Rough figures, taken from calculations and perturbed at random

| crystal | space group | case | functional | remark | result |
|---|---|---|---|---|---|
| baddeleyite (ZrO2) | - | 1NN complex of F on the O sublattice with substitutional N on the O site | approximate HSE06 | F_O–N_O(+5) may not be converged | transition level above valence band (+5/+3) 0.77 eV |
| GaP | - | W interstitial in the 0 charge state, zinc-blende | approximate r2SCAN | If the spin changes on the way, to 2 unpaired electrons, the barrier in r2SCAN in the smaller cell could be as low as 2.00 eV; If the spin changes on the way, to 4 unpaired electrons, the barrier in r2SCAN could be as low as 1.76 eV; If the spin changes on the way, to 4 unpaired electrons, the barrier in HSE06 could be as low as 1.84 eV | migration barrier (in all three dimensions) 2.43 eV |
| monoclinic HfO2 | P21/c | nearest-neighbour pair of substitutional Mg on the Hf site and In on the Hf sublattice | approximate HSE06 | the host may rearrange around In_Hf–Mg_Hf(+1); the host may rearrange around Mg_Hf(+1) | complex binding energy for total charge +1 0.67 eV |
| diamond cubic Si | Fd-3m | single Ga atom replacing Si immediately neighbouring the Ga_Si substitutional defect | approximate HSE06 | - | pair binding energy at total charge -2 -0.49 eV |
| α-quartz SiO2 | - | 1NN complex of an extra F atom between lattice sites with the N-on-O substitution | approximate HSE06 | N_O–F_i can rearrange into a lower defect | -1/-2 charge-state transition energy above the VBM 5.13 eV |
| rhombohedral perovskite LaAlO3 | - | Mg occupying one Al site paired with one Mg atom in place of a host Al atom at nearest-neighbour distance | approximate HSE06 | the host may rearrange around Mg_Al–Mg_Al(0) | stabilization energy of the pair in Mg_Al(0) + Mg_Al(0) → Mg_Al–Mg_Al(0) 1.11 eV |
| hafnon (HfSiO4) | - | 1NN complex of the La-on-Hf substitution with one La atom in place of a host Hf atom | approximate HSE06 | - | ε(-1/-2) referenced to the valence band edge 0.66 eV |
| wurtzite GaN | P63mc | missing Ga atom beside P at a N site | approximate HSE06 | P_N–v_Ga can rearrange into a lower defect | binding energy (positive if they attract) (P_N(0) + v_Ga(-3) → P_N–v_Ga(-3)) 1.24 eV |